Calculated results with some random noise added

{"compound": "ferroelectric orthorhombic HfO2", "system": "N-Ti pair (N_O–Ti_Hf)", "method": "approximate HSE06", "transition level ε(-2/-1) measured from the VBM [eV]": 3.98}